All results below come from a machine-learned surrogate that estimates what the named method would give; none is a calculation or measurement. Some random noise has been added.

The binding energy for the 1NN complex of Sc at an interstitial site with substitutional Al on the N site in Si2N2O (remark: all defects neutral), according to estimated HSE06, is 3.64 eV.
Our estimated HSE06 estimate of the binding energy (neutral pair relative to its separate neutral parts, positive if bound) for a pair of adjacent defects in GaAs (F-43m) comprising Bi substituting for As and Mn at a site normally held by Ga is about 0.06 eV.
Evaluating the association energy (energy released on pairing, with all species neutral) for a single As atom replacing Al in the first coordination shell of Y occupying one Al site in rhombohedral LaAlO3 with estimated HSE06 gives about 0.7 eV.
Estimated binding energy (separated minus paired, all defects neutral) for one H atom in an interstitial position and the Sb_As substitutional defect in adjacent positions in the zinc-blende BAs lattice (estimated HSE06): 0.59 eV.
The binding energy (separated minus paired, all defects neutral) that estimated HSE06 assigns to the first-neighbour pair formed by the N-on-O substitution and In substituting for Sn in rutile SnO2 is 0.3 eV.
Estimated HSE06 neutral-state binding energy for Ni at an interstitial site in the first coordination shell of interstitial Cu in In2O3 (Ia-3): about 0.9 eV.
For an adsorbed Nb atom directly beside one Fe atom adsorbed on the sheet in monolayer WS2, the neutral binding energy (referenced to the two isolated neutral defects, positive if pairing is favoured) expected from estimated HSE06 is 3.07 eV.
For reference, the estimated HSE06 neutral-pair binding energy for InP containing a single Sr atom replacing In and an extra Ti atom between lattice sites as nearest neighbours is 1.73 eV.
The entry for an extra F atom between lattice sites and an extra Fe atom between lattice sites on neighbouring sites in CeO2 (Fm-3m) records the estimated HSE06 pair binding energy (neutral charge states, negative if unbound) as 2.8 eV.
The pair binding energy (neutral charge states, negative if unbound) obtained with estimated HSE06 for the 1NN complex of an extra Nb atom between lattice sites with Bi substituting for Zn in wurtzite ZnO is 1.15 eV.
For a pair of adjacent defects in monolayer MoS2 comprising As on the Mo sublattice and Sn on the Mo sublattice, we find the estimated HSE06 binding energy (separated minus paired, all defects neutral) to be 1.01 eV.
Estimated HSE06 | cubic BN containing La substituting for B and the Cr_i defect as nearest neighbours (remark: all defects neutral) | binding energy | 1.03 eV
For the neutral-pair binding energy for a defect pair in GaSb (F-43m) with interstitial Zr next to Ta occupying one Ga site, the estimated HSE06 value is 1.3 eV.
Within the estimated HSE06 approximation, the pair dissociation energy (energy needed to split the neutral pair into isolated neutral defects) for the nearest-neighbour pair of the W interstitial and interstitial F in CaF2 takes the value 6.9 eV.
For reference, the estimated HSE06 association energy (energy released on pairing, with all species neutral) for a complex of Ga at a site normally held by Y and one Bi atom in place of a host Y atom at nearest-neighbour separation in Y2O3 (Ia-3) is about 1.1 eV.
Estimated HSE06 binding energy (separated minus paired, all defects neutral) for the Sr-on-In substitution and an interstitial Na atom side by side in InP (F-43m): about 1.5 eV.
